The following values are all machine-learning estimates of the named functional's results, rather than calculations or measurements. Some random noise has been added.

System: V-terminated VB2(0001) coated with Tl(0001), with 8.6 N atoms per square nanometre at the boundary (remark: not checked against measurements); functional: estimated DFT-r2SCAN; work of separation: 0.99 J m-2.
Here the relaxed work of separation (impurity left on the energetically preferred surface) for a layer of TiN(001) on a substrate of La-terminated La2SiO5(010) with 8.1 atoms of N per square nanometre sandwiched between them (remark: this method failed a lab check: a work of adhesion's change between two substrates) is given by estimated r²SCAN+rVV10 as 0.7 J m-2.
For an interface holding 12.2 atoms/nm² of O between Mg(0001) and YSi(010) (remark: not checked against measurements), the relaxed separation work (lower of the values for leaving the impurity on the film or on the substrate) at the estimated DFT-r2SCAN level of theory is about 1.5 J m-2.
Next is an interface holding a sheet density of 8.4e14 S atoms per cm² between Au(111) and NiGe(011) (remark: this method has passed no lab check, and failed one on pairs that react), where estimated r²SCAN+rVV10 puts the relaxed adhesion energy (work per area to split the interface, minimized over which surface keeps the impurity) at about 0.8 J m-2.
What does estimated r²SCAN+rVV10 give for the relaxed interfacial work of separation of the K(110)/YB6(111) interface after the addition of 6.9e14 atoms/cm² of N (remark: this method has passed no lab check, and failed one on pairs that react)? 1.7 J m-2.
Method: estimated r²SCAN+rVV10; property: relaxed interfacial work of separation; structure: the Sr(111)/N-terminated Ta2N(-12-11) junction incorporating Zr at 3.9 atoms per nm² (remark: this method has passed no lab check, and failed one on pairs that react); value: about 1.83 J m-2.
Turning to a film of Pd(111) on MoO2(100) with F at an areal density of 7.3 nm^-2 at the interface (remark: this method has passed no lab check, and failed one on pairs that react), the estimated r²SCAN+rVV10 work of separation (relaxed separated slabs minus the joined interface, per unit area, with the impurity on its preferred side) amounts to 0.8 J m-2.
Here the work of separation (relaxed, with the impurity staying on whichever surface gives the lower energy) for Pt(001)/RuO2(101) with O at an areal density of 5.5 nm^-2 between film and substrate (remark: not checked against measurements) is given by estimated DFT-r2SCAN as 1.40 J m-2.
